Calculated results with some random noise added

According to approximate HSE06, Cd on Ga's site next to O on N's site in alpha-GaN has a binding energy (Fermi level at mid-gap) of 1.19 eV.